lanthanum monosilicate (C2/c), vacant O site / ML-DD-RSH-CAM (remark: further charges may be stable) / (0/-) defect level above the top of the valence band: 7.02 eV